Machine-learning estimates, not calculations

[ML-predicted HSE06] θ-aluminum oxide in C2/m, no. 12, magnesium at the aluminum position next to yttrium at the aluminum position (Mg_Al–Y_Al): association energy (energy released on pairing) for Mg_Al[−] + Y_Al[0] -> (Mg_Al–Y_Al)[−] = 0.05 eV
[ML-estimated HSE06] HfO2 in Pca21, Li on Hf's site next to interstitial vanadium (V, which isn't a vacancy): association energy (energy released on pairing) for EF at midgap = 2.94 eV
[estimated HSE06] m-zirconium dioxide, aluminum at the zirconium position next to a cobalt interstitial (Al_Zr–Co_i): association energy (energy released on pairing) for Al_Zr[−] + Co_i[+] -> (Al_Zr–Co_i)[0] = 0.86 eV
[surrogate HSE06] alpha-quartz SiO2 in P3221, Br on O's site next to Ge on Si's site: association energy (energy released on pairing) for Br_O[−] + Ge_Si[0] -> (Br_O–Ge_Si)[−] = 1.27 eV
[ML-predicted HSE06] wurtzite ZnO in P63mc, La on Zn's site next to interstitial F: association energy (energy released on pairing) for EF at the VBM = 0.27 eV
[ML-HSE06] 4H-SiC in P63mc, Al on Si's site next to O on Si's site: association energy (energy released on pairing) for Al_Si[−] + O_Si[2+] -> (Al_Si–O_Si)[+] = 1.22 eV
[estimated HSE06] β-silicon nitride, gallium at the silicon position next to a silicon-on-nitrogen antisite defect (Ga_Si–Si_N): association energy (energy released on pairing) for EF at midgap = 0.82 eV
[ML-estimated HSE06] GaAs (gallium(III) arsenide), copper at the gallium position next to a chromium interstitial (Cu_Ga–Cr_i): association energy (energy released on pairing) for Cu_Ga[−] + Cr_i[+] -> (Cu_Ga–Cr_i)[0] = 1.31 eV
[ML-HSE06] AlN (aluminum nitride), potassium at the aluminum position next to sulfur at the nitrogen position (K_Al–S_N): association energy (energy released on pairing) for EF at midgap = 1.35 eV
[ML-estimated HSE06] GaN (gallium(III) nitride), zinc at the gallium position next to zirconium at the gallium position (Zn_Ga–Zr_Ga): association energy (energy released on pairing) for Zn_Ga[−] + Zr_Ga[+] -> (Zn_Ga–Zr_Ga)[0] = 0.57 eV
[estimated HSE06] ZnTe (zinc telluride), calcium at the zinc position next to sulfur at the tellurium position (Ca_Zn–S_Te): association energy (energy released on pairing) for neutral pair from neutral constituents = 0.4 eV
[ML-predicted HSE06] HfZrO4 in Pc, Sr on Hf's site next to interstitial Na, an ordered alloy: association energy (energy released on pairing) for Sr_Hf[2−] + Na_i[+] -> (Sr_Hf–Na_i)[−] = 0.49 eV